Estimated by a model fitted to DFT

P6/mmm YbSi2(10-11) on P3221 SiO2(10-10) by ML-predicted r2SCAN+rVV10 (remark: this method failed a lab check: work of separation) => ideal work of separation 2.39 J/m²